| formula | method | remark | result |
|---|---|---|---|
| Co–Zn–Fe metallic glass (46 at.% Co, 32 at.% Zn and 22 at.% Fe) | ML-r2SCAN | a learned potential made the glass | formation energy E$_{f}$ 0.08 eV per atom |
| orthorhombic Y$_{3}$Ge$_{4}$(001)/orthorhombic PbCl$_{2}$(001) stack | ML-r2SCAN+rVV10 with HSE06 band edges | this method failed a lab check | n-type Schottky barrier height 0.66 eV |